# Approximate values from a learned model for materials that may not exist

- hexagonal In2TeS [P-6m2], (0001) surface plane, from the bulk band edges: ML-DFT-r2SCAN ionization potential (IP) 5.2 eV
- monoclinic LiMnF3 [Pc], (010) surface plane, from the bulk band edges: ML-r²SCAN+U ionization potential (IP) 6.3 eV
- orthorhombic Rb2CuO2 [Immm], (103) surface plane, from the bulk band edges: ML-DFT-r2SCAN ionization potential (IP) 2.9 eV
- monoclinic NH4Zn(NH3)PO4 [P2_1/c], (10-1) surface plane, from the bulk band edges: ML-r²SCAN+rVV10 ionization potential (IP) 6.4 eV